Estimated by a model fitted to DFT

According to ML-HSE06, one Ti atom in place of a host Si atom as a nearest neighbour of an interstitial Na atom in 4H-SiC (remark: shallow levels aren't counted) has a thermodynamic charge transition level (+1/0) from the valence band of 2.44 eV.
At the surrogate HSE06 level, the nearest-neighbour pair of one Li atom in place of a host Hf atom and substitutional Re on the Hf site in HfZrO4 (Pc) (an ordered alloy) (remark: shallow levels aren't counted) shows a ε(0/-1) above the valence band maximum of 2.95 eV.
According to surrogate HSE06, one Ti atom in place of a host Hf atom adjacent to interstitial Cu in monoclinic HfO2 (P21/c) (remark: shallow levels aren't counted) has a ε(+1/0) above the valence band maximum of 3.34 eV.
At the ML-estimated HSE06 level, Ag substituting for Si with Pd on the Si sublattice as its nearest neighbour in silicon (remark: shallow levels aren't counted) shows a ε(0/-1) referenced to the valence band edge of 0.62 eV.
At the ML-HSE06 level, a Mn_B substitution paired with strontium in place of one boron atom in cubic BN (remark: shallow levels aren't counted) shows an energy of the -1/-2 transition above the valence band top of 4.1 eV.